Estimated by a model fitted to DFT

Calculations on Nb substituting for Al adjacent to S substituting for N (Nb_Al–S_N) in wurtzite aluminum nitride in P63mc, No. 186 with ML-hybrid DFT (HSE06) (remark: shallow levels aren't counted) yield a charge-state transition level (0/-) referenced to the VBM of 4.87 eV.
Calculations on the Cu–vacancy pair moving on the La sublattice in hexagonal lanthanum oxide (-5 charge state) with surrogate DFT (r2SCAN) yield a migration barrier of 1.29 eV.
With estimated hybrid DFT (HSE06), we obtain for Sb substituting for Mo adjacent to O at an interstitial site (Sb_Mo–O_i) in molybdenite (molybdenum disulfide) in P63/mmc, No. 194 (remark: shallow levels aren't counted) a charge-state transition level (0/-) referenced to the VBM of 0.02 eV.
Calculations on W on Hf's site next to interstitial Cr in monoclinic HfO2 in P21/c with estimated hybrid DFT (HSE06) yield a binding energy (W_Hf′ + Cr_i′′ -> (W_Hf–Cr_i)′′′, energy cost of separating the pair) of 0.91 eV.
With surrogate DFT (r2SCAN), we obtain for Mo_i diffusion in wurtzite zinc oxide (+1 charge state) a migration barrier of 1.07 eV.
With ML-hybrid DFT (HSE06), we obtain for Na substituting for Ca adjacent to Mn at an interstitial site (Na_Ca–Mn_i) in α-calcium fluoride a binding energy (Na_Ca′ + Mn_i^{•••} -> (Na_Ca–Mn_i)^{••}, energy cost of separating the pair) of 1.97 eV.
Calculations on Te substituting for As adjacent to F at an interstitial site (Te_As–F_i) in CuAu-type As2GaIn (an ordered alloy) with ML-hybrid DFT (HSE06) yield a binding energy (neutral defects, energy cost of separating the pair) of 1 eV.
Calculations on Si on the C site adjacent to a vacant Si site (Si_C–Va_Si) in 4H-silicon carbide in P63mc, No. 186 with ML-hybrid DFT (HSE06) yield a binding energy (neutral defects, energy cost of separating the pair) of 2.62 eV.
Calculations on a vacant N site adjacent to vanadium at an interstitial site in alpha-gallium nitride with ML-predicted hybrid DFT (HSE06) (remark: shallow levels aren't counted) yield a charge-state transition level (+/0) referenced to the VBM of 2.56 eV.
Calculations on Cl at an interstitial site adjacent to Mn at an interstitial site (Cl_i–Mn_i) in diamond cubic silicon with ML-predicted hybrid DFT (HSE06) yield a binding energy (Fermi level at the conduction band minimum, energy cost of separating the pair) of 1.31 eV.
Calculations on C substituting for O adjacent to Ge substituting for Al (C_O–Ge_Al) in θ-alumina in C2/m, No. 12 with estimated hybrid DFT (HSE06) (remark: shallow levels aren't counted) yield a charge-state transition level (0/-) referenced to the VBM of 4.35 eV.
With ML-hybrid DFT (HSE06), we obtain for Ag substituting for Si adjacent to H at an interstitial site (Ag_Si–H_i) in low quartz (silica) a binding energy (Ag_Si′′′ + H_i′ -> (Ag_Si–H_i)′′′′, energy cost of separating the pair) of -1.21 eV.
Calculations on Ti substituting for Zr adjacent to C at an interstitial site (Ti_Zr–C_i) in monoclinic zirconia in P21/c, No. 14 with surrogate hybrid DFT (HSE06) yield a binding energy (Ti_Zr′ + C_i′′ -> (Ti_Zr–C_i)′′′, energy cost of separating the pair) of 0.08 eV.
Calculations on B substituting for Sc adjacent to Sc on the O site (B_Sc–Sc_O) in cubic scandium oxide with ML-predicted hybrid DFT (HSE06) (remark: shallow levels aren't counted) yield a charge-state transition level (5+/3+) referenced to the VBM of 2.08 eV.
With ML-hybrid DFT (HSE06), we obtain for Pt_i diffusion in zincblende gallium phosphide (neutral) a migration barrier of 0.66 eV.
With ML-predicted hybrid DFT (HSE06), we obtain for Mg substituting for Ga adjacent to K at an interstitial site (Mg_Ga–K_i) in cubic gallium antimonide a binding energy (neutral defects, energy cost of separating the pair) of 1.12 eV.